Within ML-HSE06 + SOC, AlAs0.75Sb0.25/CdS0.5625Se0.4375 on GaAs(001) (remark: this method failed a lab check) is found to have a VBO (AlAs<sub>0.75</sub>Sb<sub>0.25</sub> relative to CdS<sub>0.5625</sub>Se<sub>0.4375</sub>) of 1.07 eV.

the interface of AlSb<sub>0.3125</sub>As<sub>0.6875</sub> with Al<sub>0.625</sub>In<sub>0.375</sub>P grown on InP(001) was studied in ML-HSE06 + SOC (remark: this method failed a lab check), where its VBO (AlAs<sub>0.6875</sub>Sb<sub>0.3125</sub> relative to In<sub>0.375</sub>Al<sub>0.625</sub>P) equals 0.46 eV.

AlAs0.5P0.5/In0.0625Al0.9375P on Si0.5Ge0.5(001) was studied in ML-HSE06 + SOC (remark: this method failed a lab check), where its VBO (AlAs<sub>0.5</sub>P<sub>0.5</sub> relative to In<sub>0.0625</sub>Al<sub>0.9375</sub>P) equals 0.17 eV.

Within ML-HSE06 + SOC, the interface of Ga<sub>0.3125</sub>Al<sub>0.6875</sub>P with Ga<sub>0.0625</sub>Al<sub>0.9375</sub>As grown on GaAs<sub>0.75</sub>P<sub>0.25</sub>(110) (remark: this method failed a lab check) is found to have a VBO (Al<sub>0.6875</sub>Ga<sub>0.3125</sub>P relative to Al<sub>0.9375</sub>Ga<sub>0.0625</sub>As) of -0.33 eV.

Within ML-HSE06 + SOC, the interface of Mg<sub>0.625</sub>Zn<sub>0.375</sub>Te with Mg<sub>0.3125</sub>Hg<sub>0.6875</sub>Te grown on CdTe(001) (remark: this method failed a lab check) is found to have a VBO (Zn<sub>0.375</sub>Mg<sub>0.625</sub>Te relative to Hg<sub>0.6875</sub>Mg<sub>0.3125</sub>Te) of -0.48 eV.

Within ML-HSE06 + SOC, the interface of In<sub>0.3125</sub>Al<sub>0.6875</sub>P<sub>0.5</sub>Sb<sub>0.5</sub> with In<sub>0.5</sub>Al<sub>0.25</sub>Ga<sub>0.25</sub>P grown on GaAs(001) (remark: this method failed a lab check) is found to have a VBO (In<sub>0.3125</sub>Al<sub>0.6875</sub>P<sub>0.5</sub>Sb<sub>0.5</sub> relative to In<sub>0.5</sub>Al<sub>0.25</sub>Ga<sub>0.25</sub>P) of 0.91 eV.

Within ML-HSE06 + SOC, the interface of Zn<sub>0.8125</sub>Mg<sub>0.1875</sub>O with Mg<sub>0.0625</sub>Cd<sub>0.125</sub>Zn<sub>0.8125</sub>O grown on ZnO(0001) (remark: this method failed a lab check) is found to have a VBO (Mg<sub>0.1875</sub>Zn<sub>0.8125</sub>O relative to Mg<sub>0.0625</sub>Cd<sub>0.125</sub>Zn<sub>0.8125</sub>O) of -0.15 eV.

the interface of GaP<sub>0.3125</sub>As<sub>0.6875</sub> with Al<sub>0.5</sub>In<sub>0.5</sub>P grown on InP(001) was studied in ML-HSE06 + SOC (remark: this method failed a lab check), where its VBO (GaAs<sub>0.6875</sub>P<sub>0.3125</sub> relative to In<sub>0.5</sub>Al<sub>0.5</sub>P) equals 0.67 eV.

Within ML-HSE06 + SOC, the interface of ZnSe<sub>0.75</sub>S<sub>0.25</sub> with In<sub>0.4375</sub>Al<sub>0.5625</sub>As<sub>0.375</sub>P<sub>0.625</sub> grown on InP(001) (remark: this method failed a lab check) is found to have a VBO (ZnS<sub>0.25</sub>Se<sub>0.75</sub> relative to In<sub>0.4375</sub>Al<sub>0.5625</sub>As<sub>0.375</sub>P<sub>0.625</sub>) of -0.34 eV.

Within ML-HSE06 + SOC, Al0.0625Ga0.9375Sb/In0.75Al0.125Ga0.125As on Al0.0625Ga0.9375Sb(001) (remark: this method failed a lab check) is found to have a VBO (Al<sub>0.0625</sub>Ga<sub>0.9375</sub>Sb relative to In<sub>0.75</sub>Al<sub>0.125</sub>Ga<sub>0.125</sub>As) of 0.52 eV.

the interface of GaSb with Al<sub>0.75</sub>Ga<sub>0.25</sub>As<sub>0.25</sub>Sb<sub>0.75</sub> grown on GaAs(110) was studied in ML-HSE06 + SOC (remark: this method failed a lab check), where its VBO (GaSb relative to Al<sub>0.75</sub>Ga<sub>0.25</sub>As<sub>0.25</sub>Sb<sub>0.75</sub>) equals 0.56 eV.

ZnSe0.0625Te0.9375/AlAs on GaAs(001) was studied in ML-HSE06 + SOC (remark: this method failed a lab check), where its VBO (ZnSe<sub>0.0625</sub>Te<sub>0.9375</sub> relative to AlAs) equals 0.84 eV.

Within ML-HSE06 + SOC, the interface of ZnTe<sub>0.8125</sub>Se<sub>0.1875</sub> with Ga<sub>0.75</sub>In<sub>0.25</sub>Sb grown on Al<sub>0.9375</sub>Ga<sub>0.0625</sub>Sb(001) (remark: this method failed a lab check) is found to have a VBO (ZnSe<sub>0.1875</sub>Te<sub>0.8125</sub> relative to In<sub>0.25</sub>Ga<sub>0.75</sub>Sb) of -0.77 eV.

the interface of Ga<sub>0.5</sub>In<sub>0.5</sub>As with Al<sub>0.5</sub>In<sub>0.5</sub>As grown on GaAs(001) was studied in ML-HSE06 + SOC (remark: this method failed a lab check), where its VBO (In<sub>0.5</sub>Ga<sub>0.5</sub>As relative to In<sub>0.5</sub>Al<sub>0.5</sub>As) equals 0.29 eV.

the interface of In<sub>0.6875</sub>Al<sub>0.3125</sub>As<sub>0.875</sub>P<sub>0.125</sub> with In<sub>0.4375</sub>Al<sub>0.375</sub>Ga<sub>0.1875</sub>As grown on ZnS<sub>0.375</sub>Te<sub>0.625</sub>(110) was studied in ML-HSE06 + SOC (remark: this method failed a lab check), where its VBO (In<sub>0.6875</sub>Al<sub>0.3125</sub>As<sub>0.875</sub>P<sub>0.125</sub> relative to In<sub>0.4375</sub>Al<sub>0.375</sub>Ga<sub>0.1875</sub>As) equals 0.07 eV.

Within ML-HSE06 + SOC, the interface of GaAs with In<sub>0.3125</sub>Al<sub>0.25</sub>Ga<sub>0.4375</sub>P grown on GaAs(110) (remark: this method failed a lab check) is found to have a VBO (GaAs relative to In<sub>0.3125</sub>Al<sub>0.25</sub>Ga<sub>0.4375</sub>P) of 0.57 eV.

Within ML-HSE06 + SOC, the interface of Ga<sub>0.625</sub>Al<sub>0.375</sub>N with In<sub>0.9375</sub>Al<sub>0.0625</sub>N grown on GaN(10−10) (remark: this method failed a lab check) is found to have a VBO (Al<sub>0.375</sub>Ga<sub>0.625</sub>N relative to Al<sub>0.0625</sub>In<sub>0.9375</sub>N) of -0.85 eV.

In0.5Ga0.5P/AlAs0.125P0.875 on Si(110) was studied in ML-HSE06 + SOC (remark: this method failed a lab check), where its VBO (In<sub>0.5</sub>Ga<sub>0.5</sub>P relative to AlAs<sub>0.125</sub>P<sub>0.875</sub>) equals 0.69 eV.

the interface of Mg<sub>0.875</sub>Hg<sub>0.125</sub>Se with In<sub>0.3125</sub>Al<sub>0.6875</sub>As<sub>0.5625</sub>Sb<sub>0.4375</sub> grown on ZnTe(001) was studied in ML-HSE06 + SOC (remark: this method failed a lab check), where its VBO (Hg<sub>0.125</sub>Mg<sub>0.875</sub>Se relative to In<sub>0.3125</sub>Al<sub>0.6875</sub>As<sub>0.5625</sub>Sb<sub>0.4375</sub>) equals -1.54 eV.

the interface of In<sub>0.0625</sub>Al<sub>0.3125</sub>Ga<sub>0.625</sub>N with Ga<sub>0.625</sub>Al<sub>0.375</sub>N grown on GaN(0001) was studied in ML-HSE06 + SOC (remark: this method failed a lab check), where its VBO (In<sub>0.0625</sub>Al<sub>0.3125</sub>Ga<sub>0.625</sub>N relative to Al<sub>0.375</sub>Ga<sub>0.625</sub>N) equals 0.11 eV.

Within ML-HSE06 + SOC, the interface of Ga<sub>0.625</sub>In<sub>0.375</sub>As with Ga<sub>0.125</sub>Al<sub>0.875</sub>As grown on AlSb(001) (remark: this method failed a lab check) is found to have a VBO (In<sub>0.375</sub>Ga<sub>0.625</sub>As relative to Al<sub>0.875</sub>Ga<sub>0.125</sub>As) of 0.33 eV.

the interface of GaSb<sub>0.625</sub>As<sub>0.375</sub> with Cd<sub>0.4375</sub>Hg<sub>0.5625</sub>S grown on InP(001) was studied in ML-HSE06 + SOC (remark: this method failed a lab check), where its VBO (GaAs<sub>0.375</sub>Sb<sub>0.625</sub> relative to Hg<sub>0.5625</sub>Cd<sub>0.4375</sub>S) equals 1.28 eV.

Within ML-HSE06 + SOC, the interface of Cd<sub>0.75</sub>Zn<sub>0.25</sub>Se with Zn<sub>0.125</sub>Cd<sub>0.8125</sub>Mg<sub>0.0625</sub>Se grown on GaSb(001) (remark: this method failed a lab check) is found to have a VBO (Zn<sub>0.25</sub>Cd<sub>0.75</sub>Se relative to Zn<sub>0.125</sub>Cd<sub>0.8125</sub>Mg<sub>0.0625</sub>Se) of 0.08 eV.

the interface of Ga<sub>0.625</sub>Al<sub>0.375</sub>As with GaP<sub>0.125</sub>As<sub>0.875</sub> grown on GaAs(001) was studied in ML-HSE06 + SOC (remark: this method failed a lab check), where its VBO (Al<sub>0.375</sub>Ga<sub>0.625</sub>As relative to GaAs<sub>0.875</sub>P<sub>0.125</sub>) equals -0.18 eV.